| crystal | space group | functional | reflectivity at the bottom of the spectral dip [%] |
|---|---|---|---|
| Ru6YSi4 | No. 187 | ML-r2SCAN meta-GGA | 47.6 |
| Ta4NiC4 | Pnma | ML-r2SCAN meta-GGA | 43.9 |
| Rh3Ru6Mo3Sn3Cr4 | No. 147 | ML-r2SCAN meta-GGA | 58.2 |
| YAu2Si5 | Immm | ML-r2SCAN meta-GGA | 56.1 |
| Rh3Zn2Mg4Hf2Ca5 | No. 35 | ML-r2SCAN meta-GGA | 50.2 |
| RuY2LaBa | No. 123 | ML-r2SCAN meta-GGA | 48.0 |
| Pa4B3C4 | P-1 | ML-r2SCAN meta-GGA | 38.9 |
| Sr4Sb3O10 | No. 139 | ML-r2SCAN meta-GGA | 1.0 |
| Y8PRh3S4 | No. 166 | ML-r2SCAN meta-GGA | 30.7 |
| Au8PdRh2 | No. 2 | ML-r2SCAN meta-GGA | 54.4 |
| Y2B2IrPd2Ru3 | No. 123 | ML-r2SCAN meta-GGA | 44.7 |
| IrSrBa | No. 164 | ML-r2SCAN+rVV10 | 33.5 |